Neural-network predictions for materials that may not exist (not simulated directly)

Task: estimate the ML-DFT (r2SCAN) result for Y4Zn5Si6 in Cmc21.
Answer: predicted Eg 0.00 eV